Surrogate-model predictions for real and hypothetical materials (not simulated directly).

| Formula | Method | Remark | Work of separation (WoS) [J m⁻²] |
|---|---|---|---|
| tetragonal BiOI (001) on a tetragonal MnO2 (100) substrate | ML-r²SCAN+rVV10 | this method failed a lab check | 0.26 |